{"compound": "Ta8In7Ge2C7", "space_group": "P3m1", "method": "ML-r²SCAN", "lowest plasmon [eV]": 18}
{"compound": "Ta4SnC2N", "space_group": "P-6m2", "method": "ML-r²SCAN", "lowest plasmon [eV]": 21}
{"compound": "AuHfS3Sn", "space_group": "Pmma, #51", "method": "ML-r²SCAN+rVV10", "lowest plasmon [eV]": 17}
{"compound": "SrRhSc6", "space_group": "P4/mmm", "method": "ML-r²SCAN", "lowest plasmon [eV]": 12}
{"compound": "BaCu2Mg4Pt2Sc", "space_group": "Cm, #8", "method": "ML-r²SCAN", "lowest plasmon [eV]": 11}
{"compound": "AgCu2MgSc4", "space_group": "R-3m, #166", "method": "ML-r²SCAN", "lowest plasmon [eV]": 12}
{"compound": "BaRh2Y6", "space_group": "P6/mmm", "method": "ML-r²SCAN", "lowest plasmon [eV]": 11}
{"compound": "CaSc3Y2", "space_group": "P4/mmm, #123", "method": "ML-r²SCAN", "lowest plasmon [eV]": 11}
{"compound": "Ca2MnIr3Si4", "space_group": "P-4m2", "method": "ML-r²SCAN", "lowest plasmon [eV]": 19}
{"compound": "Ga3Ho2SrU", "space_group": "Cmcm, #63", "method": "ML-r²SCAN", "lowest plasmon [eV]": 13}
{"compound": "Au3Mg6V", "space_group": "P3m1, #156", "method": "ML-r²SCAN", "lowest plasmon [eV]": 11}
{"compound": "CuInPtRu", "space_group": "F-43m, #216", "method": "ML-r²SCAN", "lowest plasmon [eV]": 15}
{"compound": "GeRh2", "space_group": "P-3m1, #164", "method": "ML-r²SCAN", "lowest plasmon [eV]": 21}
{"compound": "Cd6NbPt", "space_group": "P4/mmm, #123", "method": "ML-r²SCAN", "lowest plasmon [eV]": 11}
{"compound": "Mg6Ge2Ir3Ru4Au5", "space_group": "P3", "method": "ML-r²SCAN", "lowest plasmon [eV]": 17}
{"compound": "AsSn2Th", "space_group": "R-3m, #166", "method": "ML-r²SCAN+rVV10", "lowest plasmon [eV]": 14}
{"compound": "Ni23ReSi8", "space_group": "P4/mmm, #123", "method": "ML-r²SCAN", "lowest plasmon [eV]": 20}
{"compound": "LaRh2As2", "space_group": "P4/nmm", "method": "ML-r²SCAN", "lowest plasmon [eV]": 16}
{"compound": "Co3Rh4Si", "space_group": "I4/mmm", "method": "ML-r²SCAN", "lowest plasmon [eV]": 19}
{"compound": "In2ScSr2", "space_group": "Fm-3m, #225", "method": "ML-r²SCAN", "lowest plasmon [eV]": 11}
{"compound": "BaMg3Si2", "space_group": "P6/mmm, #191", "method": "ML-r²SCAN", "lowest plasmon [eV]": 11}
{"compound": "AgGa2La", "space_group": "P42/m, #84", "method": "ML-r²SCAN", "lowest plasmon [eV]": 13}
{"compound": "Ca3Si3Zn", "space_group": "C2/m, #12", "method": "ML-r²SCAN", "lowest plasmon [eV]": 13}
{"compound": "Co5Mn4Ni15Pt16", "space_group": "Cmcm, #63", "method": "ML-r²SCAN", "lowest plasmon [eV]": 21}
{"compound": "AsBZr2", "space_group": "P21/m, #11", "method": "ML-r²SCAN", "lowest plasmon [eV]": 19}
{"compound": "LaSc2Se4Y", "space_group": "I-42m, #121", "method": "ML-r²SCAN+rVV10", "lowest plasmon [eV]": 13}
{"compound": "V4InC2N", "space_group": "P-6m2", "method": "ML-r²SCAN", "lowest plasmon [eV]": 14}
{"compound": "Co3MnNb2", "space_group": "R-3m, #166", "method": "ML-r²SCAN", "lowest plasmon [eV]": 14}
{"compound": "Al5Au3Sr2", "space_group": "Ibam, #72", "method": "ML-r²SCAN", "lowest plasmon [eV]": 12}
{"compound": "ordered Ta4Si2.8Sn4.2Ag", "space_group": "P4/mmm, #123", "method": "ML-r²SCAN", "lowest plasmon [eV]": 18}
{"compound": "Ba6RhS", "space_group": "C2/m, #12", "method": "ML-r²SCAN+rVV10", "lowest plasmon [eV]": 6}
{"compound": "CuOS2Sr2Y3", "space_group": "Cmce, #64", "method": "ML-r²SCAN", "lowest plasmon [eV]": 12}